Properties predicted by machine learning for known or invented materials.

Calculations on LaZrSbO6 (P21) with ML-DFT (r2SCAN) yield a predicted band-gap energy of 3.9 eV.

With ML-hybrid DFT (HSE06), we obtain for a-Ga12Al11.7Ta11.7O64.7 (remark: a learned potential made the glass) a predicted bandgap with tail states of 4.9 eV.

Calculations on monolayer h-BN on ZrTe2 with ML-r²SCAN+rVV10 yield an ideal work of separation (unrelaxed) of 0.2 J/m2.

Calculations on ordered Rb0.5Na0.5GaTe0.5Se1.5 (C2) (calculated at 300 K) with ML-DFT (r2SCAN) yield a lattice contribution to thermal conductivity in the isotopically pure limit of 0.7 W/m·K.

Calculations on ZrSi2 in contact with ZnO (10-10) with ML-DFT (r2SCAN) yield a specific interface energy γi of -1.5 J/m2.

Calculations on the junction between β-AlGaO3 and β-(AlxGa1−x)2O3 (x = 0.375), (010) orientation, at the in-plane lattice constant of β-In0.25Ga1.75O3 with an ML model of a dielectric-dependent hybrid + SOC (remark: this method failed a lab check) yield a ΔEv (β-AlGaO3 relative to β-Al0.75Ga1.25O3) of 0.0 eV.

With ML-r²SCAN+rVV10, we obtain for tetragonal BaTe2 (101) deposited on hexagonal Ru2B3 (10-10) (remark: this method failed a lab check) an ideal work of separation of 1.7 J/m2.

With ML-r²SCAN+rVV10, we obtain for orthorhombic Ba2ZnAs2 (110) deposited on tetragonal InGaP2 (112) [zincblende (110)] (remark: this method failed a lab check) an ideal work of separation of 0.7 J/m2.